{"formula": "PdSiO3", "sg": "P-31m", "case": "Si vacancy", "xc": "ML-DFT-HSE06", "remark": "further charges may be stable", "(0/-) CTL above the VBM [eV]": 0.90}
{"formula": "La₃CuGeS₇", "sg": "P6₃", "case": "N_S center", "xc": "ML-DFT-HSE06", "remark": "further charges may be stable", "(0/-) CTL above the VBM [eV]": 0.66}
{"formula": "Sr(IO₃)₂·H₂O", "sg": "P2₁/c", "case": "V_O center", "xc": "ML-r2SCAN with HSE06 band edges", "remark": "further charges may be stable", "(0/-) CTL above the VBM [eV]": 3.85}
{"formula": "CaCd₂O₃", "sg": "R3̄m", "case": "Ni_Ca center", "xc": "ML-DD-RSH-CAM", "remark": "further charges may be stable", "(0/-) CTL above the VBM [eV]": 3.39}
{"formula": "Ag2TeO3", "sg": "P21/c", "case": "Bi on Te's site", "xc": "ML-DD-RSH-CAM", "remark": "further charges may be stable", "(0/-) CTL above the VBM [eV]": 1.21}
{"formula": "HgZn₃Si₄As₈", "sg": "C2/c", "case": "C_As center", "xc": "ML-DFT-HSE06", "remark": "further charges may be stable", "(0/-) CTL above the VBM [eV]": 0.03}
{"formula": "RbRa₂BiO₅", "sg": "Immm", "case": "V_O center", "xc": "ML-DD-RSH-CAM", "remark": "further charges may be stable", "(0/-) CTL above the VBM [eV]": 3.19}
{"formula": "hafnon (HfSiO₄)", "case": "Ru_Hf center", "xc": "ML-DFT-HSE06", "remark": "further charges may be stable", "(0/-) CTL above the VBM [eV]": 2.66}